Task: estimate the ML-r2SCAN result for rhombohedral Mg<sub>2</sub>LuSbO<sub>6</sub> (space group R3, no. 146).
Answer: dimensionless Fröhlich hole–phonon coupling constant 6

Q: What does ML-r²SCAN+rVV10 and r²SCAN give for trigonal Ga<sub>4</sub>GeSb<sub>4</sub>SeS<sub>3</sub> (space group P3m1, no. 156)?
A: The dimensionless Fröhlich hole–phonon coupling constant is 0.4.

Q: What does ML-r²SCAN+rVV10 and r²SCAN give for Si3C2S2 (space group P-4m2)?
A: The dimensionless Fröhlich hole–phonon coupling constant is 0.5.

Task: estimate the ML-r²SCAN+rVV10 and r²SCAN result for TlLaGeO4 (space group P21).
Answer: dimensionless Fröhlich hole–phonon coupling constant 5